These calculated values have been blurred a little, so none is exact.

Within approximate DFT (r2SCAN), the impurity energy on the P sublattice in the fourth atomic plane of InP, referenced to the principal interfacial site for Se substituting for As or P at the In0.5Al0.5As/InP(001) interface (areal density 1.43 × 10¹⁴ cm⁻²) comes to -0.03 eV.
The approximate hybrid DFT (HSE06) prediction for the E_bind (neutral defects, positive means attraction) of an Al–Ga defect pair (AlZr–GaHf) in ordered Hf0.5Zr0.5O2 (Pc, ordered arrangement of the alloy atoms) (remark: the host may rearrange around Al_Zr–Ga_Hf(0)) is about 1.62 eV.
Result for Li migration by the interstitial mechanism in HfO2 (Pca21, polar orthorhombic, charge +1), approximate DFT (r2SCAN) level, migration energy along [0 0 1]: about 1.1 eV.
In the approximate hybrid DFT (HSE06) description of Cu as an interstitial at the interface of In0.5Al0.5As on In0.5Ga0.5As(001) (1.44×10¹⁴ per cm²), the E_seg (relative to bulk In0.5Al0.5As) is 0.01 eV.
Property: segregation energy per defect; system: the Ir Σ7(123) GB with P and N interstitials at sites 2 and 3 respectively; approximate DFT (r2SCAN) value: -1.8 eV.
The approximate DFT (r2SCAN) prediction for the highest saddle-point energy for solute jumps of V_Si-mediated B_Si diffusion in 4H-SiC (net charge 0, unpaired electrons: 1) is 5.9 eV.
With exchange and correlation described by approximate DFT (r2SCAN), the vacancy formation energy for V_Ir-mediated Ta_Ir diffusion in fcc Ir is 1.4 eV.
We consider V_Ta-mediated Mo_Ta diffusion in rock-salt TaC (remark: The lowest form has the vacancy as far from the guest as the definition allows, so they may repel, and be kept together only by the definition), for which the approximate DFT (r2SCAN) highest saddle-point energy for solute jumps is 4.75 eV.
Entry for B substituting for Si in the amorphous Ti0.50(Si,Ge)0.50 film of a contact to Si0.5Ge0.5 (sample 12, site 9, 5 Ti and 1 Si neighbors): approximate r²SCAN (VASP, relaxed) ΔE_seg (bulk reference) = about 0.66 eV.
When Be replacing Ge or Si at the interface between Si0.5Ge0.5 and the Si(001) substrate (areal density 1.69 × 10¹⁴ cm⁻²) (remark: the alloy is an ordered stand-in) is treated with approximate hybrid DFT (HSE06), the ΔE for impurity transfer (bulk Si → bulk Si0.5Ge0.5) is -0.61 eV.
Method: approximate DFT (r2SCAN); property: E_seg (relative to bulk GaAs); structure: O substituting for As or P at the In0.5Ga0.5P/GaAs(001) interface (areal density 1.56 × 10¹⁴ cm⁻²); value: about -0.6 eV.
For a system consisting of a film of YSi on GaP(110) (remark: this method failed a lab check: a barrier's change between two contacts on one III–V crystal; this method failed a lab check: a barrier's change between two nitrides or other such compounds on Si or Ge), the approximate r²SCAN with HSE06 band edges n-SBH is 1.01 eV.
